Q: What does ML-HSE06 with spin–orbit coupling give for the Mg0.375Hg0.625Se/In0.25Ga0.75As0.8125P0.1875 heterojunction, (001) orientation, at the in-plane lattice constant of GaAs?
A: The predicted band gap Eg of In0.25Ga0.75As0.8125P0.1875 is 1.16 eV.